At the ML-DFT-r2SCAN level, the (40-1) facet of monoclinic Ag2AuNpO6 (space group C2/m, #12) shows an ionisation energy of 6.30 eV. According to ML-DFT-r2SCAN, the (021) facet of orthorhombic Sr2Co(SeO4)H4 (space group Pmma, #51) has an ionisation energy of 3.75 eV. According to ML-r²SCAN+rVV10, the (201) surface of CsNaTe (space group P4/nmm) has an ionisation energy of 3.61 eV. At the ML-DFT-r2SCAN level, the (111) facet of tetragonal Ba5Sb2O2 (space group P4/mmm, #123) shows an ionisation energy of 2.51 eV.